{"formula": "platinum zinc telluride (Pt3Zn2Te)", "sg": "#139", "xc": "ML-r2SCAN", "predicted electronic band gap [eV]": 0.0}
{"formula": "Sc2CuSi", "sg": "Amm2", "xc": "ML-r2SCAN+rVV10", "predicted electronic band gap [eV]": 0.0}
{"formula": "ordered K4TiSn0.5Ge0.5Se6", "sg": "#1", "xc": "ML-r2SCAN+rVV10", "predicted electronic band gap [eV]": 1.8}
{"formula": "Sc3Ga7GePtRh8", "sg": "#47", "xc": "ML-r2SCAN", "predicted electronic band gap [eV]": 0.0}
{"formula": "Li5Tl2", "sg": "R-3m", "xc": "ML-r2SCAN", "predicted electronic band gap [eV]": 0.0}
{"formula": "ZrPtCu4", "sg": "F-43m", "xc": "ML-r2SCAN+rVV10", "predicted electronic band gap [eV]": 0.0}
{"formula": "dysprosium aluminum silicide (Dy2Al3Si2)", "sg": "#12", "xc": "ML-r2SCAN", "remark": "4f levels left out", "predicted electronic band gap [eV]": 0.0}
{"formula": "platinum lead oxide (Pt2Pb3O5)", "sg": "#11", "xc": "ML-r2SCAN", "predicted electronic band gap [eV]": 0.3}
{"formula": "Sc2AlP", "sg": "R-3m", "xc": "ML-r2SCAN+rVV10", "predicted electronic band gap [eV]": 0.0}
{"formula": "BaScV8In2Mo6", "sg": "#187", "xc": "ML-r2SCAN", "predicted electronic band gap [eV]": 0.0}
{"formula": "BiMg2ScO6", "sg": "R3", "xc": "ML-r2SCAN+U", "predicted electronic band gap [eV]": 2.5}
{"formula": "calcium scandium silicide (CaSc2Si2)", "sg": "#64", "xc": "ML-r2SCAN", "predicted electronic band gap [eV]": 0.0}
{"formula": "intermetallic RuNi2Pd6", "sg": "#69", "xc": "ML-r2SCAN", "predicted electronic band gap [eV]": 0.0}
{"formula": "Ta4Co5", "sg": "I4/mmm", "xc": "ML-r2SCAN", "predicted electronic band gap [eV]": 0.0}
{"formula": "(NHg4)3P3O6N3Hg3·Hg2O", "sg": "#4", "xc": "ML-r2SCAN+rVV10", "predicted electronic band gap [eV]": 0.0}
{"formula": "intermetallic Sr4Mg3Ag", "sg": "#123", "xc": "ML-r2SCAN", "predicted electronic band gap [eV]": 0.0}